These notes report only estimates from a machine-learned model of what the named methods would give, not calculations or measurements. Some random noise has been added.

Modelling an overlayer of Cd(0001) on TiO2-terminated cubic perovskite-structured BaTiO3(001) with a sheet density of 4.2e14 carbon atoms per cm² at the buried interface (remark: this method failed a lab check: a work of adhesion's change between two substrates) with estimated r2SCAN+rVV10, one finds that the relaxed separation energy per unit area is 0.96 J/m2.
Checked the estimated r2SCAN work of separation for a film of Au(001) on TaN-terminated ε-Fe2N-structured Ta2N(10-11) with aluminum at an areal density of 9.9 nm^-2 at the interface (remark: not checked against measurements) and got 2.2 J/m2.
If you need the separation energy per unit area (after relaxation, impurity kept on the side that minimizes the energy) for Co(0001) bonded to X1 oxyorthosilicate-structured La2SiO5(100) with carbon at 4.8 atoms per nm² in between (remark: not checked against measurements), estimated r2SCAN gives 1.0 J/m2.
Question: For the Fe(110)/rock salt-structured NaCl(110) interface with 1/4 ML of magnesium (remark: this method failed a lab check: a work of adhesion's change between two substrates), what is the relaxed interfacial work of separation in estimated r2SCAN+rVV10? Answer: about 0.8 J/m2.
Here the relaxed separation work (lower of the values for leaving the impurity on the film or on the substrate) for CuAu(101) on TaN(110) (rock salt type) with hydrogen at a coverage of 0.58 ML where the two meet (remark: this method has passed no lab check, and failed one on pairs that react) is given by estimated r2SCAN+rVV10 as 1.22 J/m2.
The estimated r2SCAN prediction for the work of separation (relaxed separated slabs minus the joined interface, per unit area, with the impurity on its preferred side) of the NiAl(110)/α-MoB-structured WB(110) stack with 2.7 nitrogen atoms per square nanometre between the layers (remark: not checked against measurements) is 2.18 J/m2.
In the case of Bi(0001) on TaN(10-10) (tungsten carbide type) with chlorine impurities at 8.9e14 cm⁻² between them (remark: this method has passed no lab check, and failed one on pairs that react), the relaxed work of separation from estimated r2SCAN+rVV10 is 0.5 J/m2.
The estimated r2SCAN+rVV10 functional places the interfacial work of separation for TaN(110) (rock salt type) covered first with hydrogen at a dose of 2.4e14 cm^-2 and then with Cr(110) (remark: this method has passed no lab check, and failed one on pairs that react) at about 3.7 J/m2.
With estimated r2SCAN, the interfacial work of separation (both surfaces relaxed, impurity retained by the one that binds it more strongly) for the Ag(111)/delafossite-structured PdCoO2(01-12) interface with 4.6e14 sulfur atoms per square centimetre (remark: not checked against measurements) is 0.9 J/m2.
Checked the estimated r2SCAN relaxed separation work (lower of the values for leaving the impurity on the film or on the substrate) for Ir(001)/rock salt-structured TiN(001) with 5.0e14 atoms/cm² of titanium between film and substrate (remark: not checked against measurements) and got 1.8 J/m2.
